Surrogate-model predictions

{"formula": "2H-WSe2", "sg": "P63/mmc", "case": "Cd on W's site next to Ga on W's site", "xc": "estimated HSE06", "remark": "shallow levels aren't counted", "transition level above valence band (+1/0) [eV]": 0.02}
{"formula": "sapphire (Al2O3)", "case": "Si on Al's site next to Sn on Al's site", "xc": "estimated HSE06", "binding energy for Si_Al(-1) + Sn_Al(-1) → Si_Al–Sn_Al(-2) [eV]": 1}
{"formula": "ZrN", "sg": "Fm-3m", "case": "B migration by the interstitial mechanism, rock-salt", "xc": "ML-predicted r2SCAN", "migration enthalpy [eV]": 1.7}
{"formula": "zinc-blende GaAs", "case": "nearest-neighbor pair of Ge at a Ga site and Be in place of one Ga atom", "xc": "estimated HSE06", "fixed-charge binding energy for Be_Ga(-1) + Ge_Ga(+1) → Be_Ga–Ge_Ga(0) [eV]": 0.27}
{"formula": "wurtzite GaN", "sg": "P63mc", "case": "I substituting for N paired with a Mn_Ga substitution", "xc": "ML-HSE06", "remark": "shallow levels aren't counted", "(+2/+1) level measured from the valence band maximum [eV]": 0.87}
{"formula": "monoclinic ZrO2", "sg": "P21/c", "case": "In at a Zr site paired with N in place of one O atom", "xc": "ML-predicted HSE06", "binding energy in the neutral charge state [eV]": 1.95}
{"formula": "m-HfO2", "case": "nearest-neighbour pair of one Cu atom in an interstitial position and the V_O defect", "xc": "ML-predicted HSE06", "remark": "shallow levels aren't counted", "0/-1 level, VBM-referenced [eV]": 4.93}
{"formula": "crystalline InGaZnO4, with Ga and Zn ordered in rows", "case": "As_Zn-P_Ga complex", "xc": "ML-estimated HSE06", "remark": "shallow levels aren't counted", "+5/+3 level relative to the VBM [eV]": 1.14}
{"formula": "HfZrO4", "case": "P_int in charge state +1, ordered ferroelectric", "xc": "estimated r2SCAN", "energy barrier for diffusion (excluding formation) [eV]": 1.1}
{"formula": "zinc-blende ZnS", "case": "nearest-neighbour pair of P occupying one S site and the Si_Zn substitutional defect", "xc": "estimated HSE06", "binding energy of the neutral pair [eV]": 2.55}
{"formula": "wurtzite AlN", "case": "S on N's site next to interstitial Ni", "xc": "estimated HSE06", "remark": "shallow levels aren't counted", "+2/+1 ionization level above the VBM [eV]": 1.84}
{"formula": "beta-Si3N4", "sg": "P63/m", "case": "nearest-neighbor pair of a S atom occupying a N site and Mg substituting for Si", "xc": "estimated HSE06", "defect-pair binding energy for Mg_Si(0) + S_N(+1) → Mg_Si–S_N(+1) [eV]": 1.55}
{"formula": "rock-salt MgO", "case": "Na on Mg's site next to interstitial F", "xc": "ML-estimated HSE06", "remark": "shallow levels aren't counted", "transition level above valence band (+1/0) [eV]": 0.12}
{"formula": "diamond cubic Si", "sg": "Fd-3m", "case": "nearest-neighbor pair of interstitial nitrogen and substitutional silver on the silicon sublattice", "xc": "ML-estimated HSE06", "remark": "shallow levels aren't counted", "thermodynamic charge transition level (+1/0) from the valence band [eV]": 0.21}
{"formula": "HfSiO4", "sg": "I41/amd", "case": "single Ti atom replacing Si as a nearest neighbour of one Ge atom in place of a host Hf atom", "xc": "surrogate HSE06", "remark": "shallow levels aren't counted", "CBM-referenced depth of ε(-3/-4) [eV]": 0.1}
{"formula": "rhombohedral LaAlO3", "sg": "R-3c", "case": "C atom occupying an O site next to Si replacing an Al atom", "xc": "ML-HSE06", "binding energy for C_O(+4) + Si_Al(+1) → C_O–Si_Al(+5) [eV]": -0.23}
{"formula": "ZnSe", "sg": "F-43m", "case": "Bi migration by the interstitial mechanism, zinc-blende, charge +1", "xc": "estimated r2SCAN", "diffusion barrier [eV]": 0.84}
{"formula": "ZrSiO4", "sg": "I41/amd", "case": "As migration by the interstitial mechanism, zircon-type, charge +3", "xc": "ML-r2SCAN", "rate-limiting migration barrier [eV]": 1.29}
{"formula": "h-BN", "sg": "P63/mmc", "case": "one Si atom in place of a host B atom directly beside one Li atom in an interstitial position", "xc": "ML-estimated HSE06", "binding energy (Fermi level at the conduction band's bottom) [eV]": 1.14}
{"formula": "rutile GeO2", "case": "nearest-neighbor pair of a N atom at an interstitial site and a P atom occupying an O site", "xc": "estimated HSE06", "fixed-charge binding energy (q = 0) [eV]": 1.48}
{"formula": "orthorhombic Si2N2O", "case": "N monovacancy in the first coordination shell of S on the N sublattice", "xc": "estimated HSE06", "binding energy when E_F lies at the conduction band's bottom [eV]": 0.07}
{"formula": "4H-SiC", "case": "complex of Be substituting for Si and Sn occupying one C site at nearest-neighbour separation", "xc": "ML-estimated HSE06", "neutral binding energy [eV]": 3.38}
{"formula": "low quartz (SiO2)", "case": "Y substituting for Si beside Sr substituting for Si", "xc": "ML-HSE06", "binding energy for all-neutral constituents [eV]": -0.15}
{"formula": "Ge-I", "case": "C on Ge's site next to Te on Ge's site", "xc": "surrogate HSE06", "binding energy of the +2 complex [eV]": -0.21}